Estimated by a model fitted to DFT

Task: estimate the surrogate r2SCAN result for interstitial indium (In_{i}) diffusion in SiC (carborundum) (P6_3mc) (4H, +3 charge state).
Answer: migration barrier 2.14 eV

Task: estimate the ML-r2SCAN result for diffusion of nitrogen-site silicon via nitrogen vacancies in TaN (tantalum mononitride) (P-6m2) (WC-type).
Answer: migration barrier 5.3 eV

Task: estimate the estimated HSE06 result for interstitial manganese (Mn_{i}) diffusion in GeO2 (germanium oxide) (P3_121) (α-quartz, +1 charge state).
Answer: migration barrier 0.46 eV

Q: What does ML-estimated r2SCAN give for interstitial nitrogen (N_{i}) diffusion in CdTe (cadmium(II) telluride) (F-43m) (zinc-blende, neutral)?
A: The migration barrier is 0.81 eV.

Q: What does surrogate r2SCAN give for diffusion of nitrogen-site boron via nitrogen vacancies in TiN (titanium mononitride) (Fm-3m) (rock-salt)?
A: The migration barrier is 4.06 eV.

Q: What does ML-predicted r2SCAN give for interstitial zirconium (Zr_{i}) diffusion in GaP (gallium(III) phosphide) (F-43m) (zinc-blende, +4 charge state)?
A: The migration barrier is 2.24 eV.

Q: What does ML-HSE06 give for interstitial manganese (Mn_{i}) diffusion in LiTaO3 (lithium metatantalate) (R3c) (rhombohedral, +3 charge state)?
A: The migration barrier is 1.9 eV.

Task: estimate the ML-estimated HSE06 result for interstitial tantalum (Ta_{i}) diffusion in SiGe (F-43m) (ordered zinc-blende, -1 charge state).
Answer: migration barrier 2.08 eV

Task: estimate the surrogate HSE06 result for interstitial zirconium (Zr_{i}) diffusion in WSe2 (tungsten(IV) selenide) (P6_3/mmc) (bulk 2H, +1 charge state).
Answer: migration barrier 1.88 eV

Q: What does ML-estimated r2SCAN give for interstitial antimony (Sb_{i}) diffusion in CaF2 (calcium difluoride) (Fm-3m) (fluorite-type, +5 charge state)?
A: The migration barrier is 3.02 eV.

Task: estimate the surrogate r2SCAN result for As migration by the vacancy mechanism in ZnS (F-43m) (zinc-blende, on S's site, paired with a vacancy of S, charge 0).
Answer: migration barrier 2.15 eV

Task: estimate the ML-estimated HSE06 result for interstitial selenium (Se_{i}) diffusion in In2O3 (indium sesquioxide) (Ia-3) (bixbyite, +2 charge state).
Answer: migration barrier 1.41 eV

Q: What does estimated HSE06 give for interstitial zirconium (Zr_{i}) diffusion in AlAs (aluminium arsenide) (F-43m) (zinc-blende, +4 charge state)?
A: The migration barrier is 2.3 eV.

Task: estimate the surrogate r2SCAN result for interstitial arsenic (As_{i}) diffusion in HfO2 (hafnium dioxide) (Pca2_1) (polar orthorhombic, +3 charge state).
Answer: migration barrier 2.16 eV